Surrogate-model predictions

According to ML-r²SCAN+rVV10, B2 SmRh(110) grown on trigonal Pr2O2Se(0001) (remark: this method failed a lab check: work of separation) has a work of separation (WoS) of 1.55 J/m2.

At the ML-r²SCAN+rVV10 level, ζ-Fe2N-type W2C(111) grown on cubic RuGe(100) (remark: this method failed a lab check: work of separation) shows a work of separation (WoS) of 3.94 J/m2.